{"formula": "ZrP2Se6", "sg": "R3", "xc": "ML-r2SCAN+rVV10", "bulk modulus K [GPa]": 19.3}
{"formula": "B₄In₃O₁₂Rh", "sg": "P1̄, No. 2", "xc": "ML-r²SCAN", "bulk modulus K [GPa]": 188}
{"formula": "ordered CoSb₀.₅As₀.₅", "sg": "P6̄m2, No. 187", "xc": "ML-r2SCAN+rVV10", "bulk modulus K [GPa]": 142}
{"formula": "Na3InF6", "sg": "P21/c", "xc": "ML-r2SCAN+rVV10", "bulk modulus K [GPa]": 51.6}